Estimates, from a fitted model

# ML-estimated volume per atom V₀ [Å³]; ML-estimated enthalpy of formation from the elements [eV/atom]
Cu<sub>6</sub>K<sub>15</sub>S<sub>5</sub>C<sub>6</sub>N: 26.4 -0.49
LaRhS3: 19.59 -1.5
SmTa4AgO12: 12.44 -3.0
SnEu<sub>2</sub>N<sub>3</sub>: 15.39 -1.0
Li<sub>2</sub>AsK<sub>5</sub>S<sub>6</sub>: 26.2 -1.2
Nb<sub>2</sub>Sr<sub>3</sub>Te<sub>2</sub>O<sub>14</sub>: 14.23 -2.5
Na3SmGa3B12S12I: 19.73 -0.69
Rh<sub>2</sub>MgBa<sub>4</sub>Se<sub>6</sub>F<sub>4</sub> (Cmce): 22.4 -2.3
LiNaO: 11.00 -1.7
Sn<sub>5</sub>Si<sub>2</sub>: 29.3 0.04
KH<sub>6</sub>C<sub>6</sub>SeNO<sub>4</sub>: 11.41 -0.53
FeKNa<sub>2</sub>C<sub>6</sub>N<sub>6</sub>: 16.92 -0.15
W<sub>4</sub>Ho<sub>2</sub>O<sub>15</sub>: 14.83 -2.7
KRb₀.₂₅Na₀.₇₅H₆C₆O₇: 10.93 -0.9
RbCdC<sub>2.7</sub>Nb<sub>0.3</sub>S<sub>3</sub>N<sub>3</sub>: 22.0 -0.19
NiNaGe<sub>2</sub>Se<sub>6</sub>: 24.4 -0.50